Estimates, from a fitted model

For each compound: ML-estimated lattice thermal conductivity κ_L [W/mK]; ML-estimated bulk modulus [GPa]; ML-estimated formation enthalpy per atom [eV/atom]
GdO13RhTa4: 3.50 184 -2.9
RuIn0.4Sn0.6 (space group P213): 3.20 160 -0.17
Ce0.819Nd0.091Fe4Sb11.97: 1.41 89 -0.23
MgBeP: 6.8 76 -0.50
FeP6Pd: 15.7 136 -0.39
Ta0.85NiSb0.05P0.95: 5.2 213 -0.72
Na2Sn3P3: 2.42 37.3 -0.36
Rb2ZnGeTe4: 0.60 17.3 -0.70
Pb1.7Bi0.3Pd: 0.85 75 -0.27
Eu5Si2Sb6: 1.15 39.5 -0.9
AlAs0.92P0.08: 40.1 75 -0.61
Sb2TeI: 0.76 31.8 -0.16
AgAs2: 0.72 65 0.01
ErSbRh: 2.56 117 -1.0
FeRuSb6: 2.18 90 -0.15
YbFe2Sb2: 3.12 59 -0.42